MgCoF4 in I41md, at 300 K / ML-r2SCAN+U / isotopically pure lattice thermal conductivity: 10.9 W/(m K)
BaMgCaSb2 in Pnma, temperature: 300 / ML-r2SCAN+rVV10 / mean lattice thermal conductivity with one isotope of each element at 300 K by the Boltzmann equation in r2SCAN: 1.63 W/(m K)
Sr16MnV7O32 in C2/m, at a temperature of 300 K / ML-r2SCAN+U / isotopically pure lattice thermal conductivity: 2.56 W/(m K)
LiGaTeS in Pna2_1, at a temperature of 300 K / ML-r2SCAN+rVV10 / isotopically pure lattice thermal conductivity: 6.3 W/(m K)
barium arsenate in R-3m / ML-r2SCAN meta-GGA / mean lattice thermal conductivity with one isotope of each element at 300 K by the Boltzmann equation in r2SCAN: 1.43 W/(m K)
CsTh2As2P in P-3m1 / ML-r2SCAN meta-GGA / mean lattice thermal conductivity with one isotope of each element at 300 K by the Boltzmann equation in r2SCAN: 3.3 W/(m K)
AgZnSiSe3 in Cc, temperature: 300 / ML-r2SCAN+rVV10 / mean lattice thermal conductivity with one isotope of each element at 300 K by the Boltzmann equation in r2SCAN: 0.89 W/(m K)
MnSn3S6 in P21/m / ML-r2SCAN+rVV10 / mean lattice thermal conductivity with one isotope of each element at 300 K by the Boltzmann equation in r2SCAN: 1.70 W/(m K)
Y3ScO6 in R-3, at 300 K / ML-r2SCAN+rVV10 / isotopically pure lattice thermal conductivity: 12.9 W/(m K)
SrMg2CrN4 in Pmn2_1, at a temperature of 300 K / ML-r2SCAN meta-GGA / isotopically pure lattice thermal conductivity: 7.2 W/(m K)
LaAgMnTe3 in P2_1/m, at a temperature of 300 K / ML-r2SCAN+rVV10 / isotopically pure lattice thermal conductivity: 0.91 W/(m K)
RaLa(BO3)F2 in P-62c / ML-r2SCAN meta-GGA / mean lattice thermal conductivity with one isotope of each element at 300 K by the Boltzmann equation in r2SCAN: 1.72 W/(m K)
La2CuScSe5 in Cmc21, at 300 K / ML-r2SCAN meta-GGA / isotopically pure lattice thermal conductivity: 1.85 W/(m K)
Tl2Ag2HgZn3As4Se12 in P1 / ML-r2SCAN meta-GGA / mean lattice thermal conductivity with one isotope of each element at 300 K by the Boltzmann equation in r2SCAN: 0.290 W/(m K)
LiHg2GaS4 in P6_3/m, temperature: 300 / ML-r2SCAN+rVV10 / mean lattice thermal conductivity with one isotope of each element at 300 K by the Boltzmann equation in r2SCAN: 0.76 W/(m K)
AlRhSe3 in R3m, at a temperature of 300 K / ML-r2SCAN+rVV10 / isotopically pure lattice thermal conductivity: 24.1 W/(m K)
Y2ErNiO6 in Pbam / ML-r2SCAN meta-GGA / mean lattice thermal conductivity with one isotope of each element at 300 K by the Boltzmann equation in r2SCAN: 4.0 W/(m K)
Ba2NbWN5 in Cmc2_1, at a temperature of 300 K / ML-r2SCAN meta-GGA / isotopically pure lattice thermal conductivity: 3.4 W/(m K)
C13H14O2 in P2_1, at a temperature of 300 K / ML-r2SCAN+U / isotopically pure lattice thermal conductivity: 1.41 W/(m K)
FeSO3 in R-3, at 300 K / ML-r2SCAN+U / isotopically pure lattice thermal conductivity: 2.42 W/(m K)
ZnInAsTe in Pmn2_1, at a temperature of 300 K / ML-r2SCAN meta-GGA / isotopically pure lattice thermal conductivity: 10.9 W/(m K)
RbAlSi2O6 in C2/c, temperature: 300 / ML-r2SCAN meta-GGA / mean lattice thermal conductivity with one isotope of each element at 300 K by the Boltzmann equation in r2SCAN: 5.7 W/(m K)
B2OS2 in P2_1/c / ML-r2SCAN+rVV10 / mean lattice thermal conductivity with one isotope of each element at 300 K by the Boltzmann equation in r2SCAN: 9.1 W/(m K)
BaSrAg2S4O16 in Cmc21, at 300 K / ML-r2SCAN meta-GGA / isotopically pure lattice thermal conductivity: 0.71 W/(m K)
K2Zn3Te3Se3S in Pmn2_1 / ML-r2SCAN+rVV10 / mean lattice thermal conductivity with one isotope of each element at 300 K by the Boltzmann equation in r2SCAN: 0.65 W/(m K)
Li8Se3SO16 in R-3 / ML-r2SCAN meta-GGA / mean lattice thermal conductivity with one isotope of each element at 300 K by the Boltzmann equation in r2SCAN: 2.23 W/(m K)
Ti13W2O32 in C2 / ML-r2SCAN meta-GGA / mean lattice thermal conductivity with one isotope of each element at 300 K by the Boltzmann equation in r2SCAN: 2.68 W/(m K)
CrVWO6 in P-42_1m / ML-r2SCAN meta-GGA / mean lattice thermal conductivity with one isotope of each element at 300 K by the Boltzmann equation in r2SCAN: 12.4 W/(m K)
CsKNaBiO3 in P2_1/m, temperature: 300 / ML-r2SCAN meta-GGA / mean lattice thermal conductivity with one isotope of each element at 300 K by the Boltzmann equation in r2SCAN: 1.11 W/(m K)
Ba2PbGa6O12 in R-3c, at a temperature of 300 K / ML-r2SCAN meta-GGA / isotopically pure lattice thermal conductivity: 1.24 W/(m K)
Na5HfAs3 in Ccce / ML-r2SCAN meta-GGA / mean lattice thermal conductivity with one isotope of each element at 300 K by the Boltzmann equation in r2SCAN: 1.05 W/(m K)
BaTaMnN3 in Cm, at 300 K / ML-r2SCAN meta-GGA / isotopically pure lattice thermal conductivity: 5.9 W/(m K)